Estimates for ideal, clean interfaces

With surrogate r²SCAN+rVV10, we obtain for a Cu2SnTe3(010)/Ta2B(211) junction an ideal work of separation of 2.3 J m⁻².